1. Rb2UO4 (rubidium monouranate) (space group I4/mmm), C on the O site, growth conditions most conducive to defect formation: ML-r2SCAN with HSE06 band edges (remark: further charges may be stable) formation energy for E_F in the middle of the band gap 5.21 eV
2. Al(111)–KBr(110) interface: ML-r2SCAN+rVV10 with HSE06 band edges n-type barrier height 2.16 eV
3. ordered Hg0.75Mg0.25Se (space group I-42m), Al on the Mg site, growth conditions most conducive to defect formation: ML-r2SCAN+rVV10 with HSE06 band edges (remark: further charges may be stable) formation energy for E_F in the middle of the band gap -0.62 eV
4. amorphous Ag0.3Se0.58S0.12: ML-r2SCAN+rVV10 (remark: a learned potential made the glass) formation energy E_f 0.03 eV per atom